Rough figures, taken from calculations and perturbed at random

Crystal  Symmetry  System  Functional  Remark  Result
beta-Ga2O3  C2/m, No. 12  zirconium at the gallium position next to tin at the gallium position  approximate HSE06  -  binding energy of the complex for Sn_{Ga}^• + Zr_{Ga}^• ⇌ (Sn_{Ga}–Zr_{Ga})^•• (positive means attraction) -0.32 eV
monoclinic ZrO2  P2_1/c, No. 14  fluorine in an interstitial position next to titanium at the zirconium position  approximate HSE06  Ti_Zr–F_i(+1) can rearrange into a lower defect; Ti_Zr–F_i(+1) is lower with its parts further apart; the host may rearrange around Ti_Zr–F_i(+1); a lower state of Ti_Zr–F_i(+1) may be missing; Ti_Zr–F_i can rearrange into a lower defect; F_i(+1) can rearrange into a lower defect; F_i can rearrange into a lower defect  binding energy of the complex for Ti_{Zr}^× + F_{i}^• ⇌ (Ti_{Zr}–F_{i})^• (positive means attraction) 0.07 eV